Surrogate-model predictions for materials that may not exist (not calculations)

We ran ML-HSE on HfLi₈Te₁₂Th₃ (021) (C2) (from the bulk band edges) and found that its ionization potential is 5.44 eV.

When the (111) surface of Mg3ZnGe4As8 (P-4) (from the bulk band edges) is calculated with ML-r2SCAN+rVV10, the ionization potential is 5.09 eV.

When the (010) surface of Mg2GeO4 (Pnma) (from the bulk band edges) is calculated with ML-r²SCAN, the ionization potential is 7.23 eV.

When the (010) surface of HgZnTe2 (Pmc21) (from the bulk band edges) is calculated with ML-r²SCAN, the ionization potential is 5.09 eV.

When CsNaO₄PRb (010) (Pmm2) (from the bulk band edges) is calculated with ML-HSE, the ionization potential is 4.56 eV.

We ran ML-HSE on B₂NP (001) (I4̄2d) (from the bulk band edges) and found that its ionization potential is 6.18 eV.

When the (123̄) face of GdNbO₄ (gadolinium niobate) (P2/c) (from the bulk band edges) is calculated with ML-HSE, the ionization potential is 8.11 eV.

When BiO₅SrV (201) (P1̄) (from the bulk band edges) is calculated with ML-HSE, the ionization potential is 7.25 eV.

When F₈LuNaZn₂ (332) (I422) (from the bulk band edges) is calculated with ML-r2SCAN+rVV10, the ionization potential is 8.68 eV.

We ran ML-r2SCAN+rVV10 on the (100) surface of Cs2HgCl4 (Pnma) (from the bulk band edges) and found that its ionization potential is 6.25 eV.

We ran ML-HSE on AsBeNa (101̄3) (P6₃/mmc) (from the bulk band edges) and found that its ionization potential is 4.06 eV.

We ran ML-r²SCAN on K₃O₇Si₂Yb (0001) (P6₃/mcm) (from the bulk band edges) and found that its ionization potential is 4.03 eV.

When As₂F₁₄H₂Hg (11̄0) (P1̄) (from the bulk band edges) is calculated with ML-HSE, the ionization potential is 11.30 eV.

We ran ML-HSE on antifluorite beryllium carbide (211) (from the bulk band edges) and found that its ionization potential is 4.33 eV.

When the (001) surface of HfF4 (P21/c) (from the bulk band edges) is calculated with ML-r²SCAN, the ionization potential is 11.29 eV.

We ran ML-HSE on In₂STe (101̄0) (P6̄m2) (from the bulk band edges) and found that its ionization potential is 5.05 eV.

When the (100) surface of CsAuGe2Cl6 (Pa-3) (from the bulk band edges) is calculated with ML-HSE, the ionization potential is 7.50 eV.

We ran ML-HSE on AlO₅SbSr₂ (011) (Pbcm) (from the bulk band edges) and found that its ionization potential is 5.38 eV.

We ran ML-r2SCAN+U on the (110) face of CdSO₄ (cadmium sulfate) (Cmcm) (from the bulk band edges) and found that its ionization potential is 8.78 eV.

When the (10-10) surface of BaPtSeO6 (P312) (from the bulk band edges) is calculated with ML-r²SCAN, the ionization potential is 6.20 eV.

We ran ML-r2SCAN+U on AlFeO₃ (101̄0) (R3̄c) (from the bulk band edges) and found that its ionization potential is 6.76 eV.

We ran ML-HSE on the (301) surface of Sr2Cd3O4Br2 (I4/mmm) (from the bulk band edges) and found that its ionization potential is 5.39 eV.

We ran ML-HSE on the (010) face of Cs₂WS₄ (cesium tetrathiotungstate) (Pnma) (from the bulk band edges) and found that its ionization potential is 6.11 eV.

When C₄H₉NO₂S (010) (P1̄) (from the bulk band edges) is calculated with ML-r²SCAN, the ionization potential is 5.51 eV.